CaSb2O6 in P42/mnm, tetragonal | ML-r2SCAN shifted to the HSE06 gap | direct absorption at 589 nm: 0.0 per μm
Cs2Rb2CdSb2 in R-3m, rhombohedral | ML-r2SCAN+rVV10 shifted to the HSE06 gap | direct absorption at 589 nm: 3.1 per μm
PdIF6 in P-1 | ML-r2SCAN shifted to the HSE06 gap | direct absorption at 589 nm: 0.0 per μm
Sr10Al2BrF25 in Fd-3m | ML-r2SCAN shifted to the HSE06 gap | direct absorption at 589 nm: 0.0 per μm
BaSc2V2PbO12 in I4/mmm, tetragonal | ML-r2SCAN shifted to the HSE06 gap | direct absorption at 589 nm: 0.0 per μm
CaZr2HgPtO8 in R-3m, rhombohedral | ML-r2SCAN shifted to the HSE06 gap | direct absorption at 589 nm: 0.0 per μm
Ca4MgTi2O9 in P23 | ML-r2SCAN shifted to the HSE06 gap | direct absorption at 589 nm: 0.0 per μm
Hg2Pd3O8 in C2/m, monoclinic | ML-r2SCAN shifted to the HSE06 gap | direct absorption at 589 nm: 0.0 per μm
C3H3AgN2O3S in P21/c, monoclinic | ML-r2SCAN+rVV10 shifted to the HSE06 gap | direct absorption at 589 nm: 0.0 per μm
C11H8FPO in P-1 | ML-r2SCAN+rVV10 shifted to the HSE06 gap | direct absorption at 589 nm: 0.0 per μm
KNaZnCl4 in P21/m, monoclinic | ML-r2SCAN+rVV10 shifted to the HSE06 gap | direct absorption at 589 nm: 0.0 per μm
CsYCoWO6 in P21 | ML-r2SCAN+U shifted to the HSE06 gap | direct absorption at 589 nm: 0.0 per μm
C2Na6S6O2 in Cc, monoclinic | ML-r2SCAN+rVV10 shifted to the HSE06 gap | direct absorption at 589 nm: 0.0 per μm
RbTiBPbO5 in I4/mmm, tetragonal | ML-r2SCAN shifted to the HSE06 gap | direct absorption at 589 nm: 0.0 per μm
PrHCl4 in Cmcm, orthorhombic | ML-r2SCAN shifted to the HSE06 gap | direct absorption at 589 nm: 0.0 per μm
Cu3OF5 in Pc | ML-r2SCAN shifted to the HSE06 gap | direct absorption at 589 nm: 9.3 per μm